{"formula": "CZrO4", "sg": "P21212", "xc": "ML-r²SCAN", "compression modulus [GPa]": 123}